Formula, Space group, Theory, Cohesive energy with spin-orbit coupling [eV/atom]
Zn₃Fe₁₆Sn₂P₃Ru₆, #156, ML-r2SCAN, 4.5
Pd₅Ir₆Ag, #71, ML-r2SCAN, 5.0
Sb₂Se, #12, ML-r²SCAN+rVV10, 2.8
GaCrTe₂, #164, ML-r²SCAN+rVV10, 3.1
CdTa(BF₄)F₆, #14, ML-r2SCAN, 4.9
Ba₁₈Mn₂Ga₄Au₃N₃, #146, ML-r2SCAN, 3.1
CsBaLaGa₂Au, #2, ML-r2SCAN, 3.1
Na₂Hg(CO₃)₂, #12, ML-r2SCAN, 4.6